Machine-learning estimates, not calculations

Calculations on Si-site Mg neighboring Cr in an interstitial position in α-quartz silicon(IV) oxide with ML-predicted HSE yield a binding energy (positive if they attract) (Mg_Si(0) + Cr_i(+2) → Mg_Si–Cr_i(+2)) of 2.8 eV. With ML-HSE, we obtain for a substitutional Ti dopant neighboring Li in an interstitial position in Ge (germanium) a binding energy (positive if they attract) (Ti_Ge(0) + Li_i(+1) → Ti_Ge–Li_i(+1)) of 0.11 eV.